rhombohedral HfAg2TeO6(01-12) surface (R3, #146), from the bulk band edges; ML-HSE; IP: 7.0 eV
rhombohedral Sn3MgCu2S8(01-15) surface (R-3m, #166), from the bulk band edges; ML-HSE; IP: 6.3 eV
rhombohedral EuBa2B6O12(3-2-12) surface (R-3, #148), from the bulk band edges; ML-r²SCAN; IP: 2.5 eV
triclinic Cu2SbBTe4(111) surface (P-1, #2), from the bulk band edges; ML-r2SCAN+rVV10; IP: 4.7 eV
Si3N4 (Fd-3m), (100) surface, from the bulk band edges; ML-r²SCAN; IP: 7.2 eV
NiNb2N4 (P1), (10-1) surface, from the bulk band edges; ML-HSE; IP: 5.6 eV
monoclinic SiPSe(110) surface (C2, #5), from the bulk band edges; ML-r²SCAN; IP: 5.9 eV
triclinic CH8N4O4S(201) surface (P-1, #2), from the bulk band edges; ML-HSE; IP: 7.7 eV